Output of a DFT surrogate for materials that may not exist (not simulated directly):

When In<sub>7</sub>ScO<sub>12</sub> in R-3 is calculated with ML-HSE, the electronic permittivity is 4.0.